ML estimates for possibly hypothetical materials (not first-principles results).

When a film of hexagonal YSi2(11-20) on pyrite-type PdAs2(111) is calculated with ML-r2SCAN+rVV10, the shortest film–substrate distance is 2.33 Å.

When a film of cubic InSb(110) on M'-type GdTaO4(001), lattice match 3 is calculated with ML-r2SCAN+rVV10, the shortest film–substrate distance is 2.29 Å.

We ran ML-r2SCAN+rVV10 on a film of cubic GaSb(100) on MoSi2-type OsAl2(001) and found that its shortest film–substrate distance is 2.54 Å.

We ran ML-r2SCAN+rVV10 on a film of hexagonal NbN(10-10) on cubic TaC(100) and found that its shortest film–substrate distance is 2.06 Å.

When a film of C54 RuAl2(111) on orthorhombic SrSn(010) is calculated with ML-r2SCAN+rVV10, the shortest film–substrate distance is 2.82 Å.

We ran ML-r2SCAN+rVV10 on a film of monoclinic ScNbO4(110) on cubic Mg2Si(110), lattice match 2 and found that its shortest film–substrate distance is 1.96 Å.

When I-4 BAsO4(100) on Fm-3m Li2Te(110) is calculated with ML-r2SCAN+rVV10, the shortest film–substrate distance is 1.85 Å.

When a film of hexagonal PrBr3(10-11) on tetragonal CuGaSe2(110) is calculated with ML-r2SCAN+rVV10, the shortest film–substrate distance is 2.57 Å.

When a film of cubic TiRu(100) on trigonal Sb2Te(0001) is calculated with ML-r2SCAN+rVV10, the shortest film–substrate distance is 2.63 Å.

We ran ML-r2SCAN+rVV10 on a film of cubic LaPd3(100) on monoclinic Zn2V2O7(111) and found that its shortest film–substrate distance is 2.27 Å.

We ran ML-r2SCAN+rVV10 on Fm-3m Rh(111) on Pbcn BiVO4(010) and found that its shortest film–substrate distance is 2.06 Å.

When a film of orthorhombic Y3Ge5(001) on cubic AlP(110) is calculated with ML-r2SCAN+rVV10, the shortest film–substrate distance is 2.42 Å.

When a film of CaF2-type NiSi2(110) on cubic SrMg(100) is calculated with ML-r2SCAN+rVV10, the shortest film–substrate distance is 2.58 Å.

When a film of monoclinic LaNbO4(110) on rhombohedral NaInSe2(10-11), lattice match 2 is calculated with ML-r2SCAN+rVV10, the shortest film–substrate distance is 2.21 Å.

We ran ML-r2SCAN+rVV10 on a film of tetragonal MoSi2(110) on trigonal Tm2O2S(01-11) and found that its shortest film–substrate distance is 1.92 Å.

When a film of hexagonal AlN(11-20) on face-centered cubic Au(111) is calculated with ML-r2SCAN+rVV10, the shortest film–substrate distance is 2.20 Å.